Estimates, from a fitted model

Specification: ML-estimated enthalpy of formation from the elements of AlCo2Pd, -0.37 eV/at.